Learned estimates of DFT results for known or invented materials.

Crystal  Space group  Functional  Static dielectric constant
Cs2La2Ti3O10  I4/mmm, No. 139  ML-r2SCAN+U and HSE06  68